Machine-learning estimates, not calculations

We ran estimated r²SCAN+rVV10 on CsCl-type TiTc(100) with a B32 LiGa(111) overlayer and found that its ideal work of separation is 2.52 J m-2.
We ran estimated r²SCAN+rVV10 on orthorhombic AlInN2(100) [wurtzite (11-20)] with a cubic silver chloride (100) overlayer and found that its ideal work of separation is 1.62 J m-2.
When P6/mmm SrPd5(10-10) on P-3m1 SrZn2As2(10-11) is calculated with estimated r²SCAN+rVV10 (remark: this method failed a lab check: work of separation), the ideal work of separation is 2.2 J m-2.
When a film of niobium(110) on titanium disilicide (010) (C49 type) is calculated with estimated r²SCAN+rVV10 (remark: this method has passed no lab check, and failed one on pairs that react), the ideal work of separation is 4.03 J m-2.